1. Mg₃In₁₈Si₃Ag₆Pd₂ (space group R3, No. 146): ML-r²SCAN LSPR quality factor −ε′/ε″ (λ = 633 nm) 0.8
2. Ag-Ir-Pt-Pb compound AgIr₂Pt₅Pb₃ (space group Pmm2, No. 25): ML-r²SCAN LSPR quality factor −ε′/ε″ (λ = 633 nm) 0.2
3. Ir₆Ge (iridium germanide) (space group R3̄, No. 148): ML-r²SCAN LSPR quality factor −ε′/ε″ (λ = 633 nm) 0.2
4. Zn₇InGa₂Ni₃₈Ag₂₈ (space group Fmmm, No. 69): ML-r²SCAN LSPR quality factor −ε′/ε″ (λ = 633 nm) 0.5
5. Ag2BiAsPd10Se3 (space group F-43m): ML-r²SCAN LSPR quality factor −ε′/ε″ (λ = 633 nm) 0.1
6. Ti-Nb-Sn compound Ti₅NbSn₂ (space group I4/mmm, No. 139): ML-r²SCAN LSPR quality factor −ε′/ε″ (λ = 633 nm) 0.0
7. Sn-Hf-Zn compound SnHf₅Zn (space group P4/mmm, No. 123): ML-r²SCAN LSPR quality factor −ε′/ε″ (λ = 633 nm) 0.1
8. CaCu₁₇Si₂Ni₃ (space group P4/nmm, No. 129): ML-r²SCAN LSPR quality factor −ε′/ε″ (λ = 633 nm) 0.7